Learned estimates of DFT results for known or invented materials (not simulated directly).

Compound & Space group & System & Theory & Remark & Result \\
\hline
Pr3Tl5 & Cmcm, No. 63 & (0 4 1) slab & ML-r²SCAN & - & surface energy per unit area 0.78 J/m^2 \\
Bi9VO16 & P-4, No. 81 & at 300 K & ML-r²SCAN & - & isotope-pure lattice thermal conductivity (LTC) 0.87 W m⁻¹ K⁻¹ \\
interface between crystalline MoVC2 and SiO2 & - & - & ML-r²SCAN & a learned potential made the glass; this method failed a lab check & effective work function (EWF) 4.31 eV \\
Zr8SnSi7 & P-1 & - & ML-r²SCAN & - & bulk modulus B 142 GPa \\
Bi3AsTe6 & P21/m, No. 11 & - & ML-r2SCAN+rVV10 & without LO-TO splitting & highest-frequency Γ mode without LO–TO splitting 178 cm⁻¹ \\
non-crystalline Se0.52Ge0.19Te0.18Al0.11 & - & - & ML-r2SCAN+D3 & a learned potential made the glass & energy of formation (E_form) -0.26 eV atom⁻¹ \\
non-crystalline Ge0.33Sb0.29Te0.26Si0.12 & - & - & ML-r2SCAN+rVV10 & a learned potential made the glass & formation energy relative to the pure elements 0.11 eV atom⁻¹ \\
ordered KIn0.5Al0.5TeSe & P21/m, No. 11 & - & ML-HSE06 with spin-orbit coupling where it matters, averaged at 300 K, over all directions & - & average hole effective mass (HSE06) 0.75 m_0 \\
Y2HfN3 & P-3m1, No. 164 & - & ML-r²SCAN & - & ρ(300 K) 16.0 μΩ-cm \\
Ni21Bi4B12Au21 & P-3 & - & ML-r²SCAN & - & ω_p 3.21 eV \\
LuMn6Sn6 & P6/mmm & - & ML-r²SCAN & - & shear modulus G 50 GPa \\
Tl2ThI6 & C2/c & - & ML-r2SCAN+rVV10 & - & electron band mass 3.4 m_0 \\
Ru2ZrSi & Fm-3m, No. 225 & temperature: 300 & ML-r2SCAN+rVV10 & - & isotopically pure average lattice thermal conductivity at room temperature (r2SCAN, BTE) 20.1 W m⁻¹ K⁻¹ \\
non-crystalline Ta0.63Al0.37O2.13 & - & - & ML-r2SCAN+rVV10 & a learned potential made the glass & mass density ρ_m 6.37 g/cm³ \\
LaAl0.75Sc0.25O3/LaAl0.25Lu0.75O3 heterojunction, (001) orientation, at the in-plane lattice constant of Ba0.5Pb0.5TiO3 & - & - & an ML model of a dielectric-dependent hybrid + SOC & this method failed a lab check & valence band offset E_v(LaAl0.75Sc0.25O3) − E_v(LaAl0.25Lu0.75O3) -0.40 eV \\
ZnTiN2 & Pm & (010) surface & ML-r2SCAN+rVV10 & - & valence band maximum below the vacuum level 4.64 eV \\